Machine-learning estimates for possibly hypothetical materials (not simulated directly).

crystal & symmetry & theory & bulk resistivity at room temperature [μΩ·cm] \\
\hline
Ti6GaC4 & Cmcm & ML-DFT-r2SCAN & 31 \\
NbMnRuSi & P-6m2 & ML-DFT-PBEsol & 85 \\
Zr3B4Ru3Au12 & P4/mmm & ML-DFT-r2SCAN & 40 \\
Zr4SiC2 & P63/mmc & ML-PBEsol with spin–orbit coupling & 40 \\
PbY4Te3 & I4/mmm & ML-DFT-r2SCAN & 31 \\
Y2CoGe3 & Pmm2 & ML-DFT-r2SCAN & 62 \\
ZrTi2N3 & C2/m & ML-DFT-r2SCAN & 25 \\
ZrAl3Zn4Ni6Pt2 & P3m1 & ML-DFT-r2SCAN & 20 \\
MnTh2N3 & Immm & ML-DFT-r2SCAN & 40 \\
NbVNiIr & Pmmm & ML-DFT-r2SCAN & 19 \\
YHf2N3 & P-3m1 & ML-DFT-r2SCAN & 15 \\
Hf2TeS & P6_3/mmc & ML-DFT-r2SCAN & 51 \\
CuCoAl4 & P4/mmm & ML-DFT-r2SCAN & 8 \\
TaWFe4 & P-3m1 & ML-DFT-r2SCAN & 68 \\
Ti3HfAs4 & Pm-3m & ML-DFT-r2SCAN & 34 \\
Sn5As6 & R-3m & ML-DFT-r2SCAN & 28 \\
Ta2ZnCo6Ir2W4 & P4/mbm & ML-PBEsol with spin–orbit coupling & 55 \\
LaHfCo6B4 & P6/mmm & ML-DFT-r2SCAN & 20 \\
PtPdAs & P-62m & ML-DFT-r2SCAN & 54 \\
Tl4PbBi3 & P3m1 & ML-DFT-r2SCAN & 150 \\
Ti4V2Ge5 & Ibam & ML-DFT-r2SCAN & 111 \\
GdAgIn2 & Cmcm & ML-DFT-PBEsol & 34 \\
V6WMo & Amm2 & ML-DFT-r2SCAN & 28 \\
MnGa3 & Pm-3m & ML-DFT-PBEsol & 25 \\